Values estimated by a neural network for materials that may not exist (not first-principles results)

We ran ML-r2SCAN+rVV10 on hexagonal PtSn(10-10)/cubic GaP(110) (remark: this method failed a lab check) and found that its ideal work of separation is 1.2 J m-2. We ran ML-HSE06 on Mn substituting for Al (Mn_{Al}) in orthorhombic ordered In1.5Al0.5O3 in No. 33 (remark: further charges may be stable) and found that its transition level ε(+/0) measured from the VBM is 1.7 eV.